Machine-learning estimates, not calculations

InGaZnO4 (P2/m), interstitial As in the +1 charge state, ordered crystalline; estimated HSE06; migration energy 0.92 eV
cuprite Cu2O, +2 state of interstitially diffusing Ca; ML-predicted r2SCAN; migration barrier 0.34 eV
CoSi2, Si-site Zr with an adjacent Si vacancy, fluorite-type; estimated r2SCAN; activation energy for migration 2.21 eV
garnet Y3Al5O12, mobile interstitial Br in charge state +3; ML-HSE06; migration energy 1.5 eV
YF3 (Pnma), migration of interstitial N, orthorhombic, charge +3; surrogate HSE06; migration barrier 1.04 eV
Ga2O3 (C2/m), +4 state of the Se interstitial, β-phase; ML-r2SCAN; migration barrier 1.21 eV
WSe2 (P63/mmc), interstitial H diffusion, bulk 2H, charge -1; ML-predicted r2SCAN; rate-limiting migration barrier 1.2 eV
bixbyite Y2O3, +1 state of Mn on the Y site paired with a Y vacancy; ML-HSE06; hopping barrier for long-range diffusion 2.79 eV
CdTe (F-43m), interstitial Nb atom carrying total charge +5, zinc-blende; surrogate r2SCAN; energy barrier for diffusion (excluding formation) 1.64 eV
θ-Al2O3, mobile interstitial Ba in the +2 charge state; surrogate r2SCAN; migration barrier 1.25 eV
InGaAs2, 0 state of substitutional Se on the As sublattice diffusing with a As vacancy, ordered zinc-blende; ML-estimated HSE06; energy barrier for diffusion (excluding formation) 2.53 eV
zinc-blende BAs, -1 state of K_B with a neighbouring V_B; ML-estimated r2SCAN; rate-limiting migration barrier 3.48 eV
rutile stannic oxide, interstitial vanadium diffusion, q=+2; ML-predicted DFT (r2SCAN); migration barrier 1.13 eV
ZnTe (F-43m), 0 state of C in interstitial configuration, zinc-blende; ML-predicted r2SCAN; energy barrier for diffusion (excluding formation) 0.71 eV
monoclinic ZrO2, Co(i) [+3]; ML-estimated r2SCAN; migration energy 3.45 eV
Sc2O3 (Ia-3), Se_i, q = 0, bixbyite; estimated HSE06; activation energy for migration 1.31 eV
Nb, Au substituting Nb and migrating via a Nb vacancy, bcc; estimated r2SCAN; migration enthalpy 1.26 eV
InP, H in interstitial configuration, q = -1, zinc-blende; ML-predicted r2SCAN; long-range migration barrier 1.1 eV
SnO (P4/nmm), vanadium migration by the interstitial mechanism, tetragonal, charge +1; ML-estimated r²SCAN; migration barrier 0.78 eV
SiC (P63mc), vacancy-mediated bismuth diffusion, 4H, on Si's site, paired with a vacancy of Si, charge 0; ML-predicted HSE06; long-range migration barrier 5.71 eV
GaP (F-43m), Ru interstitial, q = 0, zinc-blende; estimated HSE06; rate-limiting migration barrier 1 eV
YOF, Hf_int with charge +4, rhombohedral; estimated r2SCAN; diffusion barrier 2.39 eV
AlAs (F-43m), +1 state of substitutional Cl on the As sublattice diffusing with a As vacancy, zinc-blende; estimated r2SCAN; migration barrier 2.58 eV
HfO2 (P21/c), vacancy-mediated Fe diffusion, monoclinic, on Hf's site, paired with a vacancy of Hf, charge -5; ML-r2SCAN; rate-limiting migration barrier 2.41 eV